Crystal	Space group	Functional	Heat of formation [eV atom⁻¹]
Hf7NbVZn3Ru4	P4/mmm	ML-r²SCAN	-0.5
LiPt2Al	P4/mmm	ML-r²SCAN	-1.0
KAgHo2Se4	P-4	ML-r²SCAN	-1.7
Pd5SiZr	P63cm	ML-r²SCAN	-0.8